Surrogate-model predictions

NaYS2(0001) grown on Ca4As2O(101) by ML-r2SCAN+rVV10 → work of separation 0.88 J/m²
Ta(110) grown on RbI(110) by ML-r2SCAN+rVV10 (remark: this method failed a lab check: work of separation) → work of separation 0.53 J/m²
Fm-3m Cu(100) on P6422 TaSi2(0001) by ML-r2SCAN+rVV10 → work of separation 3.51 J/m²
P63/mcm Zr5Ge3(0001) on Pm-3m CoAl(100) by ML-r2SCAN+rVV10 → work of separation 4.8 J/m²
SrPd5(0001) grown on Ta2N(0001) by ML-r2SCAN+rVV10 → work of separation 5.66 J/m²
P-3m1 MgO2H2(0001) on Ibam SiS2(100) by ML-r2SCAN+rVV10 → work of separation 0.14 J/m²
P6/mmm TiB2(0001) on Fm-3m Cu(100) by ML-r2SCAN+rVV10 → work of separation 4.58 J/m²
TaB2(0001) grown on CoSn(0001) by ML-r2SCAN+rVV10 → work of separation 5.3 J/m²
LiPb(10-11) grown on CaGeN2(001) by ML-r2SCAN+rVV10 (remark: this method failed a lab check: work of separation) → work of separation 1.47 J/m²
NbGa3(112) grown on Au(111) by ML-r2SCAN+rVV10 → work of separation 2.4 J/m²
ZnSe(110) grown on NdPdBi(110) by ML-r2SCAN+rVV10 → work of separation 0.88 J/m²
PbTe(110) grown on CuAlSe2(110) by ML-r2SCAN+rVV10 → work of separation 0.56 J/m²
Au(110) grown on ZrRh3(100) by ML-r2SCAN+rVV10 → work of separation 3.79 J/m²
B13C2(01-12) grown on RbAgO(101) by ML-r2SCAN+rVV10 (remark: this method failed a lab check: work of separation) → work of separation 1.39 J/m²
Ti2AlC(0001) grown on NiAs(10-11) by ML-r2SCAN+rVV10 → work of separation 4.48 J/m²
Ag(100) grown on SrRuO3(010) by ML-r2SCAN+rVV10 → work of separation 1.71 J/m²